# Surrogate-model predictions for real and hypothetical materials (not calculations)

Crystal, Symmetry, System, Method, Remark, Result
tetragonal Ni5B2Rh, I4/mcm, -, ML-r2SCAN, -, daylight through a 10 nm film 24.0 %
orthorhombic YSc2B6, Pmm2, -, ML-r2SCAN, -, interband ε2 (1.5 eV) 6.8
monoclinic Rb3PaPu2Se6, C2/m, -, ML-r²SCAN+rVV10, -, states at Fermi level 0.75 per eV per atom
ZrAuAg2, Cmcm, -, ML-r2SCAN, -, elastic constant (C44) 43.0 GPa
rhombohedral Ba2In(OH)S3, R-3m, -, ML-HSE06+D3, -, density 4.77 g/cm³
monoclinic Sc3Ni2Ge4, C2/m, -, ML-r2SCAN, -, elastic constant (C33) 214 GPa
monoclinic CuSb2O2(PO4)(P2O7), P21/c, -, ML-r²SCAN+U shifted to the HSE06 gap, -, onset of direct absorption at 10 per μm 2.71 eV
tetragonal Hf4Co3Pd, I4/mmm, -, ML-r2SCAN, -, states at Fermi level with spin-orbit coupling 0.524 per eV per atom
K2TiCoBrCl6, Cm, -, ML-r²SCAN+U+rVV10, -, distance to the next conduction band of its spin 0.05 eV
orthorhombic SrNiO2, Pca21, -, ML-r2SCAN, -, magnetisation 0.003 T
orthorhombic ordered Ba0.5Ca0.5O, Pnma, "silicon-on-calcium substitution, growth conditions most conducive to defect formation", ML-r²SCAN with HSE06 band edges, further charges may be stable, formation energy with Fermi level at valence band top (charge +2) -3.91 eV
BaY2WTe6, P-1, -, ML-r2SCAN, -, resistivity times mean free path along worst axis 637 ×10⁻¹⁶ Ω m²
K4GaAg9Mo6Se42, P1, -, ML-HSE06, -, estimated band gap with spin-orbit coupling 1.63 eV
triclinic MgTi2ZnCu4S8, P-1, -, ML-HSE06, -, reflectance below the gap 0.206
rhombohedral La3Pt8Mg, R3m, -, ML-r2SCAN, -, reflectance (550 nm) 52.6 %
SrMn2As2, P-1, at 300 K, ML-r2SCAN, -, four phonon percent of heat carrying phonons scattering 7.6